Calculated results with some random noise added

Within approximate HSE06, a single H interstitial and Mg occupying one Al site side by side in w-AlN is found to have a binding energy (positive if they attract) (Mg_Al(-1) + H_i(-1) → Mg_Al–H_i(-2)) of -0.64 eV.
Within approximate r2SCAN, the +3 state of P_int in MgO (rock-salt) is found to have a long-range migration barrier (in all three dimensions) of 2.16 eV.
Within approximate HSE06, interstitial oxygen paired with interstitial oxygen in silicon is found to have a neutral complex dissociation energy of 0 eV.
Within approximate HSE06, a complex of an Al_Si substitution and a B_Si substitution in 3C-SiC is found to have a binding energy for Al_Si(-1) + B_Si(0) → Al_Si–B_Si(-1) of 0.14 eV.
Cl on the S sublattice and a single H interstitial side by side in 2H-MoS2 (space group P63/mmc) was studied in approximate HSE06, where its binding energy of the complex formed via Cl_S(0) + H_i(0) → Cl_S–H_i(0) equals 0.66 eV.
The In_Sn-Na_Sn pair in tetragonal SnO was studied in approximate HSE06, where its transition level above valence band (0/-2) equals -0.23 eV.
Within approximate HSE06, F replacing an O atom paired with a Si vacancy in HfSiO4 (space group I41/amd) (remark: the host may rearrange around F_O–v_Si(0); F_O–v_Si can rearrange into a lower defect) is found to have a 0/-3 transition level relative to the CBM (downward) of 4.38 eV.
B migration by the vacancy mechanism in NiSi2 (space group Fm-3m) (fluorite-type, on Si's site, paired with a vacancy of Si) was studied in approximate r2SCAN, where its activation energy for migration (in all three dimensions) equals 1.76 eV.
S at a site normally held by O paired with the Cl_O substitutional defect at nearest-neighbour distance in monoclinic Ga2O3 was studied in approximate HSE06 (remark: Cl_O–S_O(+5) may not be converged; S_O(+4) may not be converged; the host may rearrange around S_O(+4)), where its association energy for Cl_O(+1) + S_O(+4) → Cl_O–S_O(+5) equals -0.75 eV.
Mg on Al's site next to N on O's site in θ-Al2O3 was studied in approximate HSE06, where its charge-conserving binding energy for Mg_Al(-1) + N_O(+1) → Mg_Al–N_O(0) equals 0.57 eV.
A complex of Ta on the Hf sublattice and the H_i defect at nearest-neighbour separation in monoclinic HfO2 (space group P21/c) was studied in approximate HSE06, where its charge transition level (+2/0) below the conduction band minimum equals 1.8 eV.
W occupying one In site next to F on the O sublattice in InGaZnO4 (space group P2/m) (an ordered alloy) was studied in approximate HSE06 (remark: F_O–W_In(+4) may not be converged; W_In(+3) may not be converged), where its pair binding energy at total charge +4 equals -0.7 eV.
A B atom occupying a Ga site paired with a F interstitial in wurtzite GaN (space group P63mc) was studied in approximate HSE06 (remark: B_Ga–F_i can rearrange into a lower defect; F_i can rearrange into a lower defect), where its binding energy (positive if they attract) (between neutral defects) equals 1.44 eV.
Within approximate HSE06, substitutional As on the Ga sublattice next to a V_Ga vacancy in zinc-blende GaAs (space group F-43m) (remark: As_Ga–v_Ga can rearrange into a lower defect) is found to have a (0/-1) level measured from the valence band maximum of 0.12 eV.
Within approximate HSE06, a single Sr atom replacing Zr as a nearest neighbour of a vacancy left by a missing O atom in monoclinic ZrO2 (remark: the host may rearrange around Sr_Zr–v_O(+2); the host may rearrange around Sr_Zr(+2)) is found to have an equilibrium binding energy at the host's own trapped hole's level of 0.48 eV.
Within approximate HSE06, a Ge_Si substitution paired with oxygen substituting for nitrogen in beta-Si3N4 is found to have a binding energy of the complex formed via Ge_Si(0) + O_N(+1) → Ge_Si–O_N(+1) of 0.06 eV.
Sb on interstitial sites in charge state -1 in BeO (wurtzite) was studied in approximate r2SCAN, where its long-range migration barrier (within the (0 0 1) plane) equals 1.65 eV.
W on Hf's site in HfZrO4 (space group Pc) (an ordered alloy) was studied in approximate HSE06, where its charge transition level (+2/+1) below the conduction band minimum equals 2.87 eV.
A vacancy on the P sublattice immediately neighbouring Mg occupying one Ga site in zinc-blende GaP (space group F-43m) was studied in approximate HSE06, where its -2/-3 thermodynamic level below the CBM equals -0.2 eV.
Fluorine in place of one oxygen atom in bixbyite Y2O3 was studied in approximate HSE06, where its location of ε(+1/-1) above the valence band edge equals 4.87 eV.
Zn(i)^+2 in SiO2 (α-quartz) was studied in approximate r2SCAN, where its hopping barrier for long-range diffusion (along [0 0 1]) equals 0.2 eV.
Within approximate HSE06, the nearest-neighbour pair of the C-on-B substitution and one Si atom in place of a host B atom in cubic BN is found to have an association energy for C_B(+1) + Si_B(+1) → C_B–Si_B(+2) of -0.29 eV.
Within approximate HSE06, Ga on In's site next to interstitial O in bixbyite In2O3 (space group Ia-3) is found to have a +2/+1 transition level relative to the CBM (downward) of 2.4 eV.
Within approximate HSE06, a complex of Zn on the Sn site and a Zn atom occupying a Sn site in rutile SnO2 (space group P42/mnm) (remark: the host may rearrange around Zn_Sn–Zn_Sn(-1); the host may rearrange around Zn_Sn–Zn_Sn(-2)) is found to have a thermodynamic charge transition level (-1/-2) from the valence band of 1.55 eV.
Na migration by the interstitial mechanism in LaAlO3 (space group R-3c) (rhombohedral, charge +1) was studied in approximate r2SCAN, where its migration enthalpy (in all three dimensions) equals 1.37 eV.
Within approximate HSE06, Be on In's site next to Be on In's site in zinc-blende InP (remark: the host may rearrange around Be_In–Be_In(0)) is found to have a complex binding energy for total charge 0 of -0.18 eV.
The +2 state of the Fe interstitial in GeO2 (α-quartz, unpaired electrons: 4) was studied in approximate r2SCAN, where its migration barrier (along [0 0 1]) equals 0.21 eV.
The Al_Si-B_Si complex in Si2N2O (space group Cmc21) was studied in approximate HSE06, where its +1/0 level relative to the VBM equals 0.17 eV.